Machine-learning estimates for real and hypothetical materials

Q: What does ML-r2SCAN+rVV10 give for KCuNpS3 (Cmcm)?
A: The predicted energy gap is 0.91 eV.

Q: What does ML-r2SCAN+rVV10 give for LaAu3S3 (P2/c)?
A: The predicted energy gap is 1.32 eV.

Q: What does ML-r2SCAN+rVV10 give for KTl2AsCl6 (R-3)?
A: The predicted energy gap is 3.55 eV.

Q: What does ML-rev-vdW-DF2 give for Rb4NbO4 (I-4)?
A: The predicted energy gap is 0.00 eV.